Learned estimates of DFT results (not simulated directly):

When Ag2Cu2O6Te (C2/m) is calculated with ML-r2SCAN and HSE06, the high-frequency dielectric constant is 4.12.

We ran ML-r²SCAN on one scandium and one selenium atom with their lattice sites swapped in Sc9Se2 (Cmc2_1) (charge: 0) and found that its formation energy of a close antisite pair is 2.28 eV.

We ran ML-r2SCAN+rVV10 on Au(111)/LiNbO3(11−20) (lithium niobate structure) (remark: this method failed a lab check) and found that its work of separation (WoS) is 0.59 J m-2.

When AlGd3O6 (Cmc2_1) is calculated with ML-r²SCAN (remark: without LO-TO splitting), the highest Γ-point phonon frequency is 742 cm⁻¹.